| Crystal | Symmetry | System | Theory | Remark | Result |
|---|---|---|---|---|---|
| Al alloyed with Y (T = 900 K) | - | - | ML-r2SCAN meta-GGA | - | free energy of segregation to grain boundaries -0.9 eV |
| MoNi4Ru | P-3m1 | - | ML-r2SCAN meta-GGA | - | shear modulus 111 GPa |
| In6TeO12 | R-3 | (10-10) surface | ML-r2SCAN meta-GGA | - | surface energy 1.4 J/m2 |
| junction between InGaAs (62.5% In) and Al₀.₈₇₅Ga₀.₁₂₅As₀.₆₈₇₅P₀.₃₁₂₅, coherently strained to (110)-oriented GaAs | - | - | ML-HSE06 + SOC | this method failed a lab check | hole barrier from the first layer into the second 0.9 eV |